Surrogate-model predictions

crystal	case	functional	complex binding energy, Lu_Hf(-1) + Re_Hf(+3) → Lu_Hf–Re_Hf(+2) [eV]
monoclinic HfO2	nearest-neighbour pair of one Lu atom in place of a host Hf atom and Re substituting for Hf	estimated HSE06	0.74